Estimates, from a fitted model

For each compound: ML-estimated bandgap [eV]; ML-estimated formation enthalpy [eV per atom]
TmSeBO₂ is 3.37, -2.71
C₀.₉₂N₀.₀₈ is 2.10, 0.06
SbZnVO₅ is 2.23, -1.99
Ag3.01Fe0.89As0.096Bi0.024Se3.98 is 0.76, -0.19
Cs₂CuSbBr₆ is 1.79, -1.23
Nb₂Pb₂O₇ is 3.40, -2.28
Cd₂NCl₀.₂F₀.₈ is 2.38, -0.73
Rb₃Li₄La₇O₁₄ is 5.16, -3.01
Ga2CuO4 is 2.66, -1.85
CdAs₆₆ is 0.77, 0.01
B0.94Ge0.06 is 1.91, -0.05
Cu0.0094Ag0.0006Bi2SeS2 is 0.63, -0.32
GdCoO₃ is 1.27, -2.59
Rb₀.₇Cs₀.₃Pb₂Br₅ is 3.47, -1.25
Cu₁.₇₂Ag₀.₀₈S is 1.97, -0.26
Cu₀.₀₂Ag₀.₉₈SbSe₂ is 0.78, -0.20